Estimates, from a fitted model

# ML-estimated band gap [eV]; ML-estimated highest zone-center phonon frequency [cm-1]; ML-estimated average atomic volume [Å³]
CeMnO3 = 1.26, 601, 12.09
Cd0.7Zn0.3Te = 1.70, 173, 31.7
GeMgNa2S4 = 3.57, 435, 21.5
Sc2Se2S = 1.66, 321, 22.8
Rb1.2K1.8Cd2Cl7 = 4.81, 274, 28.6
CaRuTe (F-43m) = 1.13, 251, 23.2
Li0.03Sb3Se2N0.97O11 = 3.79, 1035, 14.23
Li2Ca0.9Ba0.1SnS4 = 2.99, 412, 21.5
GdIr0.3Ta2.7O9 = 2.99, 913, 12.46
Cu2HgO4Sn = 1.34, 688, 13.97
Ge2O2Sb2Se3 = 1.36, 615, 23.0
CsIr3O8Yb = 0.30, 713, 13.12
Rb8Sn3TeI24 = 1.30, 176, 43.6
CsZr0.46W1.54O6 = 3.53, 988, 15.84
KI3 = 1.71, 167, 44.0
CsSe2 = 1.61, 264, 37.4